ML estimates for materials that may not exist (not calculations).

ML-r²SCAN with hybrid band edges predicts that amorphous BaO in contact with InAlAs2 (remark: a learned potential made the glass; this method failed a lab check) has an electron barrier height of 0.89 eV. ML-r²SCAN+rVV10 gives Ba5Cu2S6 [Pbam] a mh of 1.65 m₀. an ML model of a learned potential gives amorphous As18Ge9S73 a ρ of 2.52 g/cm³. ML-r²SCAN+U predicts that Ca6Nb3Ru4O20 [P1] (remark: without LO-TO splitting) has a highest optical phonon frequency at Γ of 780 1/cm.